Surrogate-model predictions

compound, space group, system, functional, remark, result
zinc-blende GaP, F-43m, Ba at a site normally held by Ga paired with an interstitial Ni atom at nearest-neighbour distance, ML-estimated HSE06, shallow levels aren't counted, transition level below conduction band (0/-1) 1.27 eV
diamond cubic Si, Fd-3m, Bi on Si's site next to Ti on Si's site, estimated HSE06, -, neutral complex dissociation energy 0.17 eV
HfZrO4, Pc, "Sr on Zr's site next to interstitial Cu, an ordered alloy", ML-estimated HSE06, -, binding energy (positive if they attract) (Fermi level at the host's own trapped hole's level) -0.5 eV
TiO2, -, "Si on interstitial sites in the +2 charge state, rutile", ML-HSE06, -, migration barrier 0.94 eV
wurtzite AlN, -, Mg on Al's site next to Sc on Al's site, ML-estimated HSE06, -, binding energy (positive if they attract) (Mg_Al(-1) + Sc_Al(0) → Mg_Al–Sc_Al(-1)) 0 eV
monoclinic ZrO2, P21/c, Ag on Zr's site next to Mg on Zr's site, ML-HSE06, shallow levels aren't counted, E(-4/-5) − E_VBM 2.49 eV
4H-SiC, -, B-on-Si substitution directly beside the Mg-on-Si substitution, ML-estimated HSE06, -, complex binding energy for total charge -2 -0.02 eV
monoclinic HfO2, P21/c, nearest-neighbor pair of S replacing an O atom and Be substituting for Hf, ML-estimated HSE06, -, binding energy (positive if they attract) (Be_Hf(-2) + S_O(+4) → Be_Hf–S_O(+2)) 5.31 eV
SiO2, P3221, "Se_O–V_O complex, q = 0, α-quartz", ML-predicted HSE06, -, rate-limiting migration barrier 5.17 eV
zinc-blende InP, -, mobile interstitial Hf with charge 0, ML-predicted HSE06, -, hopping barrier for long-range diffusion 1.37 eV
cubic diamond (C), -, Si on C's site next to interstitial Cu, surrogate HSE06, -, binding energy at E_F = the conduction band's bottom 0.58 eV
α-Al2O3, R-3c, complex of substitutional P on the Al site and a single Be atom replacing Al at nearest-neighbour separation, ML-HSE06, shallow levels aren't counted, ε(+1/-1) referenced to the valence band edge 5.31 eV